Surrogate-model predictions

According to ML-predicted HSE06, the Te-on-C substitution paired with a single S atom replacing C at nearest-neighbour distance in 3C-SiC has a pair binding energy at total charge +2 of -0.97 eV.